1. HgYGe$_{2}$O$_{6}$ (C2/c), (100) facet: ML-r2SCAN+U valence band maximum below the vacuum level 6.74 eV
2. AlTaO$_{3}$ (P-62m), (11-22) facet: ML-r²SCAN valence band maximum below the vacuum level 4.40 eV
3. BaCoNbO$_{5}$ (C2/c), (101) facet: ML-r²SCAN valence band maximum below the vacuum level 5.08 eV
4. GeC (Pbam), (100) facet: ML-r²SCAN valence band maximum below the vacuum level 5.25 eV
5. Ca$_{3}$Ag$_{4}$I$_{10}$ (P-1), (100) facet: ML-r2SCAN+rVV10 valence band maximum below the vacuum level 6.44 eV
6. LiTa3O8 (Cmcm), (010) surface: ML-r2SCAN+rVV10 valence band maximum below the vacuum level 7.83 eV
7. Mg$_{2}$SnGeN$_{4}$ (I-42m), (102) facet: ML-r²SCAN valence band maximum below the vacuum level 4.96 eV
8. HfSc$_{6}$Si$_{2}$O$_{15}$ (C2), (210) facet: ML-r²SCAN valence band maximum below the vacuum level 6.65 eV
9. YHfO$_{3}$ (Pna2$_{1}$), (010) facet: ML-r2SCAN+U valence band maximum below the vacuum level 3.49 eV
10. AsF$_{5}$ (I4/m), (121) facet: ML-r²SCAN valence band maximum below the vacuum level 10.27 eV
11. AgPb(BF$_{4}$)F$_{2}$ (P1), (001) facet: ML-r2SCAN+rVV10 valence band maximum below the vacuum level 7.04 eV
12. CuAsS (Pnma), (013) surface: ML-r2SCAN+rVV10 valence band maximum below the vacuum level 4.88 eV
13. KGd$_{2}$SbO$_{6}$ (P-3), (0001) facet: ML-r²SCAN valence band maximum below the vacuum level 4.33 eV
14. LiCd$_{4}$BiAs$_{4}$ (P2/m), (11-1) facet: ML-r2SCAN+rVV10 valence band maximum below the vacuum level 4.39 eV
15. BiGaAl$_{2}$O$_{6}$ (C2/c), (111) facet: ML-r2SCAN+rVV10 valence band maximum below the vacuum level 6.28 eV
16. Be2GeSiGaN5 (C2), (10-1) surface: ML-r²SCAN valence band maximum below the vacuum level 5.87 eV
17. InSc$_{2}$N$_{3}$ (C2/m), (131) facet: ML-r²SCAN valence band maximum below the vacuum level 4.14 eV
18. La2ZnPtO6 (P21/c), (011) surface: ML-r²SCAN valence band maximum below the vacuum level 4.29 eV
19. Bi$_{2}$MnSnS$_{6}$ (P2$_{1}$/c), (011) facet: ML-r2SCAN+rVV10 valence band maximum below the vacuum level 5.26 eV
20. AuAlTe$_{2}$ (P-1), (010) facet: ML-r2SCAN+rVV10 valence band maximum below the vacuum level 5.31 eV
21. La$_{3}$AsP$_{8}$S$_{23}$ (I-4m2), (213) facet: ML-r2SCAN+rVV10 valence band maximum below the vacuum level 6.03 eV
22. CaI$_{2}$ (Fm-3m), (111) facet: ML-r²SCAN valence band maximum below the vacuum level 6.67 eV
23. BiFeO$_{3}$ (Pnma), (121) facet: ML-r2SCAN+U+rVV10 valence band maximum below the vacuum level 5.84 eV
24. Sn3TiO8 (Immm), (001) surface: ML-r²SCAN valence band maximum below the vacuum level 7.65 eV
25. Zn$_{3}$C$_{2}$O$_{7}$ (P2$_{1}$), (102) facet: ML-r²SCAN valence band maximum below the vacuum level 6.75 eV
26. AgNdS$_{2}$ (P2$_{1}$/c), (110) facet: ML-r2SCAN+rVV10 (remark: 4f levels left out) valence band maximum below the vacuum level 5.19 eV
27. KAsH$_{4}$ (F-43m), (100) facet: ML-r²SCAN valence band maximum below the vacuum level 4.94 eV
28. NaAg$_{2}$InF$_{6}$ (P2$_{1}$/c), (010) facet: ML-r2SCAN+rVV10 valence band maximum below the vacuum level 6.68 eV
29. FrTl3Br4 (Cmmm), (110) surface: ML-r2SCAN+rVV10 valence band maximum below the vacuum level 5.50 eV
30. AgGdSi$_{2}$O$_{6}$ (Pmn2$_{1}$), (010) facet: ML-r²SCAN valence band maximum below the vacuum level 6.12 eV
31. LaY$_{3}$Mg$_{4}$Ag$_{4}$Te$_{4}$O$_{24}$ (P2$_{1}$), (112) facet: ML-r²SCAN valence band maximum below the vacuum level 5.39 eV
32. GdGaS3 (Pmc21), (010) surface: ML-r2SCAN+rVV10 valence band maximum below the vacuum level 6.70 eV